# Output of a DFT surrogate for real and hypothetical materials (not simulated directly)

When a (31-1)-oriented RbTaSn2P4N10 surface (C2/c) is calculated with ML-r²SCAN+rVV10, the surface energy γ is 1.08 J/m^2.
When a (10-14)-oriented Cd5SeS4 surface (P3) is calculated with ML-r²SCAN+rVV10, the surface energy γ is 0.55 J/m^2.
When a (103)-oriented Ni5GeB surface (P4/mmm) is calculated with ML-r2SCAN, the surface energy γ is 2.18 J/m^2.
When the (0001) facet of barium magnesium bromide Ba2MgBr6 (P-3) is calculated with ML-r²SCAN+rVV10, the surface energy γ is 0.27 J/m^2.
When the (101) facet of barium lanthanum indium oxide Ba2LaInO6 (C2/m) is calculated with ML-r²SCAN+rVV10, the surface energy γ is 0.90 J/m^2.
We ran ML-r²SCAN+rVV10 on the (-112) surface of C8H20AlN3 (P-1) and found that its surface energy γ is 0.11 J/m^2.
We ran ML-r2SCAN on the (001) facet of gallium aluminum phosphide Ga2Al6P (Immm) and found that its surface energy γ is 0.76 J/m^2.
When the (101) surface of Y5Zn2Ga (I4/mcm) is calculated with ML-PBEsol, the surface energy γ is 1.21 J/m^2.